These calculated values have been blurred a little, so none is exact.

In this work, the segregation energy from bulk GaAs for substitutional Bi on the As site at the Al0.25Ga0.75As/GaAs(001) interface (areal density 1.56 × 10¹⁴ cm⁻²) at the approximate DFT-HSE06 level is 0.0 eV.
Approximate DFT-r2SCAN segregation energy from bulk Si0.25Ge0.75 for Sn substituting for Ge or Si at the interface of Ge grown on Si0.25Ge0.75(001) (areal density 1.59 × 10¹⁴ cm⁻²) (remark: the alloy is an ordered stand-in): about 0.01 eV.
Next is GaAs on Ge(001) with N incorporated on Ge sites at the interface (areal density 0.78 × 10¹⁴ cm⁻²), where approximate DFT-r2SCAN puts the energy of segregation from the germanium interior to the interface at -0.51 eV.
The approximate DFT-r2SCAN number for the segregation energy from bulk GaAs of a substitutional Ge impurity (Al or Ga site) at the AlAs/GaAs(001) interface (areal density 1.56 × 10¹⁴ cm⁻²) is about 0.08 eV.
The approximate DFT-HSE06 number for the segregation energy from bulk In0.5Al0.5As of Si in place of Al or In at the interface of In0.5Al0.5As on InP(001) (1.43×10¹⁴ per cm²) is -0.17 eV.
The approximate DFT-HSE06 value of the segregation energy from bulk GaAs for a substitutional In impurity (Al or Ga site) at the Al0.5Ga0.5As/GaAs(001) interface (areal density 1.56 × 10¹⁴ cm⁻²) is -0.1 eV.
Using approximate DFT-r2SCAN, we find that the segregation energy from bulk AlN for a substitutional Zn impurity (Al or Ga site) at the AlN/GaN(0001) interface (areal density 2.85 × 10¹⁴ cm⁻²) is about -0.28 eV.
Going by approximate DFT-HSE06, the segregation energy from bulk In0.25Ga0.75N for interstitial H at the In0.25Ga0.75N/GaN(0001) interface (areal density 2.85 × 10¹⁴ cm⁻²) should be about -0.1 eV.
We report the approximate DFT-r2SCAN segregation energy from bulk In0.5Ga0.5P for a substitutional Sb impurity (As or P site) at the In0.5Ga0.5P/GaAs(001) interface (areal density 1.56 × 10¹⁴ cm⁻²) as -0.1 eV.
Using approximate DFT-r2SCAN, we find that the segregation energy from bulk Si0.25Ge0.75 for P substituting for Ge or Si at the interface of Ge grown on Si0.25Ge0.75(001) (areal density 1.59 × 10¹⁴ cm⁻²) (remark: the alloy is an ordered stand-in) is about 0.0 eV.
The approximate DFT-r2SCAN energy of segregation from the silicon interior to the interface for B incorporated on Ge or Si sites at the boundary between the Si0.75Ge0.25 layer and the underlying Si(001) (areal density 0.84 × 10¹⁴ cm⁻²) (remark: the alloy is an ordered stand-in) is about -0.09 eV.
Checked the approximate DFT-r2SCAN segregation energy from bulk Si0.75Ge0.25 for an interstitial Li atom at the Si0.75Ge0.25-on-Si(110) interface (areal density 1.19 × 10¹⁴ cm⁻²) (remark: the alloy is an ordered stand-in) and got 0.03 eV.
Entry for a substitutional Mg impurity (Ga or In site) at the In0.25Ga0.75N/GaN(0001) interface (areal density 2.85 × 10¹⁴ cm⁻²): approximate DFT-HSE06 segregation energy from bulk In0.25Ga0.75N = about 0.03 eV.
Property: energy of segregation from the germanium interior to the interface; system: Sn in place of Ge or Si at the interface of Ge on Si0.25Ge0.75(001) (1.59×10¹⁴ per cm²) (remark: the alloy is an ordered stand-in); approximate DFT-HSE06 value: 0.0 eV.
According to approximate DFT-r2SCAN, the energy of segregation from the silicon interior to the interface for Al in place of Ge or Si at the interface of Ge on Si(110) (1.59×10¹⁴ per cm²) equals about -0.56 eV.
Our approximate DFT-r2SCAN estimate of the segregation energy from bulk GaAs for substitutional N on the As site at the In0.25Ga0.75As/GaAs(001) interface (areal density 0.78 × 10¹⁴ cm⁻²) is -0.1 eV.
